ML estimates for materials that may not exist (not first-principles results).

Calculations on TiAl (101)/rutile-type SnO<sub>2</sub> (100) with ML-r2SCAN+rVV10 (remark: this method failed a lab check) yield a separation work of 4.05 J m-2.

Calculations on Au (001)/SrO-terminated cubic perovskite-type SrTiO<sub>3</sub> (001) with ML-r2SCAN+rVV10 (remark: this method failed a lab check) yield a separation work of 0.82 J m-2.

With ML-r2SCAN+rVV10, we obtain for Al (111)/VSi-terminated A15-type V<sub>3</sub>Si (001) (remark: this method failed a lab check) a separation work of 3.32 J m-2.

With ML-r2SCAN+rVV10, we obtain for Pt<sub>3</sub>Sn (111)/Al-terminated γ-LiAlO2-type LiAlO<sub>2</sub> (101) (remark: this method failed a lab check) a separation work of 1.50 J m-2.

Calculations on Sn (100)/orthorhombic perovskite-type NaTaO<sub>3</sub> (001) with ML-r2SCAN+rVV10 (remark: this method failed a lab check) yield a separation work of 0.53 J m-2.

With ML-r2SCAN+rVV10, we obtain for Re(0001) on TiAl-ended Ti3AlC(001) (antiperovskite structure) (remark: this method failed a lab check) a separation work of 3.97 J m-2.

Calculations on Ir (001)/rock salt-type HfC (001) with ML-r2SCAN+rVV10 (remark: this method failed a lab check) yield a separation work of 3.89 J m-2.

With ML-r2SCAN+rVV10, we obtain for TiAl (101)/M′-fergusonite-type YTaO<sub>4</sub> (010) (remark: this method failed a lab check) a separation work of 1.22 J m-2.

Calculations on Sn (100)/TiSi<sub>2</sub> (010) (C54 type) with ML-r2SCAN+rVV10 (remark: this method failed a lab check) yield a separation work of 1.57 J m-2.

Calculations on Cr (110)/rhenium trioxide-type ReO<sub>3</sub> (110) with ML-r2SCAN+rVV10 (remark: this method failed a lab check) yield a separation work of 3.03 J m-2.

With ML-r2SCAN+rVV10, we obtain for In (101)/rutile-type IrO<sub>2</sub> (110) (remark: this method failed a lab check) a separation work of 2.40 J m-2.

Calculations on Fe (110)/Ti-terminated 211 MAX-type Ti<sub>2</sub>SnC (0001) with ML-r2SCAN+rVV10 (remark: this method failed a lab check) yield a separation work of 4.76 J m-2.

Calculations on AgMg (110)/trigonal boria-type B<sub>2</sub>O<sub>3</sub> (01−11) with ML-r2SCAN+rVV10 (remark: this method failed a lab check) yield a separation work of 0.34 J m-2.

With ML-r2SCAN+rVV10, we obtain for In (101)/TiAl-terminated antiperovskite-type Ti<sub>3</sub>AlN (111) (remark: this method failed a lab check) a separation work of 2.62 J m-2.

With ML-r2SCAN+rVV10, we obtain for Cu<sub>3</sub>Au (111)/ZrO<sub>2</sub> (−111) (baddeleyite type) (remark: this method failed a lab check) a separation work of 0.92 J m-2.

Calculations on Re (0001)/orthorhombic perovskite-type YAlO<sub>3</sub> (001) with ML-r2SCAN+rVV10 (remark: this method failed a lab check) yield a separation work of 1.70 J m-2.

With ML-r2SCAN+rVV10, we obtain for Mo (110)/wurtzite-type ZnO (11−20) (remark: this method failed a lab check) a separation work of 2.34 J m-2.

Calculations on Ni (111)/In<sub>2</sub>O<sub>3</sub> (01−12) (corundum type) with ML-r2SCAN+rVV10 (remark: this method failed a lab check) yield a separation work of 2.08 J m-2.

Calculations on Tl (0001)/Al-terminated 211 MAX-type Nb<sub>2</sub>AlC (0001) with ML-r2SCAN+rVV10 (remark: this method failed a lab check) yield a separation work of 1.50 J m-2.

With ML-r2SCAN+rVV10, we obtain for NiAl(110) on YPO4(100) (zircon structure) (remark: this method failed a lab check) a separation work of 0.72 J m-2.

With ML-r2SCAN+rVV10, we obtain for Rh(001) on ZrC(110) (rock salt structure) (remark: this method failed a lab check) a separation work of 5.05 J m-2.

Calculations on Ni (001)/calcite-type CaCO<sub>3</sub> (10−14) with ML-r2SCAN+rVV10 (remark: this method failed a lab check) yield a separation work of 0.87 J m-2.

With ML-r2SCAN+rVV10, we obtain for Re(0001) on VB(101) (CrB structure) (remark: this method failed a lab check) a separation work of 5.06 J m-2.

Calculations on Ir (111)/TaN-terminated ε-Fe2N-type Ta<sub>2</sub>N (11−21) with ML-r2SCAN+rVV10 (remark: this method failed a lab check) yield a separation work of 5.25 J m-2.

With ML-r2SCAN+rVV10, we obtain for Co (0001)/C (001) (diamond type) (remark: this method failed a lab check) a separation work of 3.77 J m-2.

With ML-r2SCAN+rVV10, we obtain for Mo (110)/wurtzite-type AlN (10−10) (remark: this method failed a lab check) a separation work of 2.98 J m-2.

Calculations on Sc(0001) on VC(001) (rock salt structure) with ML-r2SCAN+rVV10 (remark: this method failed a lab check) yield a separation work of 3.61 J m-2.

With ML-r2SCAN+rVV10, we obtain for Os (0001)/wurtzite-type BeO (10−10) (remark: this method failed a lab check) a separation work of 0.86 J m-2.

With ML-r2SCAN+rVV10, we obtain for Ag (001)/Hf-terminated aluminium diboride-type HfB<sub>2</sub> (0001) (remark: this method failed a lab check) a separation work of 3.28 J m-2.

With ML-r2SCAN+rVV10, we obtain for Co(0001) on B-ended MoB2(0001) (rhombohedral MoB2 structure) (remark: this method failed a lab check) a separation work of 4.18 J m-2.

With ML-r2SCAN+rVV10, we obtain for Sn (100)/Co-terminated FeSi-type CoSi (111) (remark: this method failed a lab check) a separation work of 1.98 J m-2.

With ML-r2SCAN+rVV10, we obtain for Al<sub>3</sub>Sc (111)/Si<sub>3</sub>N<sub>4</sub> (10−10) (α-silicon nitride type) (remark: this method failed a lab check) a separation work of 2.43 J m-2.